Estimated by a model fitted to DFT

4H-SiC (space group P63mc), Ti on C's site next to interstitial K by ML-predicted HSE06 (remark: shallow levels aren't counted) -> energy of the +1/0 transition above the valence band top 2.59 eV
wurtzite AlN (space group P63mc), Fe on the Al sublattice and Fe occupying one Al site on neighbouring sites by ML-predicted HSE06 (remark: shallow levels aren't counted) -> energy of the 0/-1 transition below the conduction band bottom 2.27 eV
m-HfO2, Ba at a Hf site next to Fe on the Hf site by ML-estimated HSE06 (remark: shallow levels aren't counted) -> transition level above valence band (+1/0) 0.57 eV